# Surrogate-model predictions for real and hypothetical materials (not simulated directly)

We ran ML-r²SCAN on a monoclinic strontium metavanadate(001) slab in C2/m and found that its ionization potential is 6.90 eV.
When a monoclinic Bi2Sr6Te3(11-2) slab in C2/m is calculated with ML-r²SCAN+rVV10, the ionization potential is 3.58 eV.
We ran ML-r²SCAN on a triclinic CeO14Sn5Zr2(001) slab in P-1 and found that its ionization potential is 5.05 eV.
We ran ML-r²SCAN on a monoclinic Al2O2Se3Sr2(100) slab in C2/m and found that its ionization potential is 5.18 eV.
When an orthorhombic F4GaY(010) slab in Pnma is calculated with ML-r²SCAN, the ionization potential is 5.63 eV.
When a tetragonal Cu2Te4W(001) slab in P-42m is calculated with ML-r²SCAN, the ionization potential is 4.81 eV.
When a hexagonal Ba2MnO6Ti(10-11) slab in P-6 is calculated with ML-r²SCAN, the ionization potential is 4.30 eV.
When a tetragonal N7P3Sc2(201) slab in P-42_1m is calculated with ML-r²SCAN, the ionization potential is 5.62 eV.